Approximate values from a learned model for known or invented materials (not first-principles results):

[ML-DFT (PBEsol)] Ge4Te5 [#164]: bulk modulus = 36.7 GPa
[ML-r2SCAN+rVV10] C12H17PS3 [P-3m1], at 300 K: κL (isotopically pure) = 1.76 W/m·K